A fitted model's guesses for materials that may not exist (not calculations).

[ML-r2SCAN meta-GGA] melt-quenched amorphous Fe82Co13Zr5 (remark: a learned potential made the glass; the modulus is about 15% above a fully relaxed glass's): Young's modulus = 145 GPa